ML-DFT (r2SCAN) predicts that Ge(110) with a Ni2P overlayer has an interfacial energy σ of 0.78 J/m2. ML-hybrid DFT (HSE06) predicts that the (001) surface plane of Sr2AlGeRu2O10 (No. 13) (from the bulk band edges) has a VBM depth below vacuum of 5.96 eV. ML-DFT (r2SCAN) gives Ta12WO33 (No. 5) a shear modulus of 76 GPa. ML-HSE06+SOC gives Al0.1875Ga0.8125As0.375Sb0.625/In0.625Al0.375As0.75Sb0.25, pseudomorphic on InAs(001) (remark: this method failed a lab check) a conduction band discontinuity ΔEc (positive if higher in In0.625Al0.375As0.75Sb0.25) of -0.18 eV. ML-hybrid DFT (HSE06) predicts that Li4SrSeO6 (No. 5) has an estimated VBM–CBM gap of 4.15 eV. an ML model of a learned potential predicts that amorphous Al37La32Ta31 oxide has a density (d) of 5.99 g cm⁻³. ML-r2SCAN+rVV10 gives monolayer GeS on Os(0001) an unrelaxed separation energy per unit area of 2.40 J/m2. ML-r2SCAN and r2SCAN+rVV10 gives C4H4Li2N6 (No. 9) a total (electronic + ionic) dielectric constant of 3.92.